| compound | space group | case | theory | heat of solution from its element [eV] |
|---|---|---|---|---|
| selenium | P63/mmc, no. 194 | Pd in dilute solid solution | ML-r²SCAN | -0.53 |
| Ti | P63/mmc | dilute Ge solute | ML-r²SCAN | -1.35 |
| silver | - | As in dilute solid solution | ML-r²SCAN | 0.39 |
| body-centered cubic tantalum | - | Ga in dilute solid solution | ML-r²SCAN | -0.40 |